Estimates, from a fitted model

# ML-estimated thermal conductivity [W/(cm K)]; ML-estimated melting point [K]; ML-estimated linear thermal expansion coefficient [10⁻⁶ K⁻¹]
cubic GdCsO (F$\bar{4}$3m, No. 216): 0.015 1348 23
AlNiSb: 0.35 1381 13
Cr$_{4}$Se$_{4}$Ge: 0.011 1233 14
Ta$_{2}$PtS$_{6}$: 0.15 1594 12
Sn$_{0.99}$Na$_{0.01}$S: 0.014 1112 15
arsenic pentachloride: 0.013 248 32
PtSnS$_{4}$: 0.11 1114 11
W$_{0.4}$Ti$_{0.6}$Si: 0.11 2116 9
LiLa$_{2}$AgSe$_{4}$: 0.011 1481 14
orthorhombic Eu$_{5}$Sn$_{2}$P$_{6}$ (Pbam, No. 55): 0.015 1472 13
ZnSe0.63S0.37: 0.075 1748 7.7
platinum triiodide: 0.013 664 32
K2Hg0.99F0.01O2: 0.019 982 25
Dy$_{4}$Cd$_{5}$SeS$_{8}$Te$_{2}$: 0.012 1560 8
Ti$_{3}$Cd$_{3}$N$_{4}$: 0.15 1705 11
Sr$_{3}$FeRhO$_{6}$: 0.022 1746 11
K$_{12}$Ca$_{3}$S$_{4}$O$_{21}$: 0.011 1214 24
HfPd$_{1.94}$Rh$_{0.06}$In: 0.09 1822 13
CrIn2Sb2: 0.017 899 14
Y11Ni4I9: 0.011 1389 19
MgSiN$_{2}$Yb$_{0.0198}$Dy$_{0.0002}$O$_{0.03}$: 0.19 2137 4.2
AgSbO2: 0.013 944 14
LaIn$_{2.94}$Ga$_{0.06}$: 0.35 1351 17
Sc$_{3}$Cr$_{4}$Ag$_{3}$S$_{12}$: 0.014 1515 9
EuSbTe$_{2}$N: 0.013 1126 14
Tl$_{2}$TeSe$_{3}$: 0.0044 664 20
BaTl$_{2}$Si$_{2}$Te$_{3}$O$_{14}$: 0.020 1276 8
Fm-3m Ca0.3Ba0.7F2: 0.028 1540 21
Eu$_{3}$Ge$_{2}$P$_{4}$: 0.025 1438 12
AgAl$_{5}$Se$_{0.25}$S$_{7.75}$: 0.021 1469 8
Sr3Zr2Se7: 0.009 1670 13
monoclinic Ca$_{2}$GaNbO$_{6}$ (P2$_{1}$/c, No. 14): 0.030 2095 10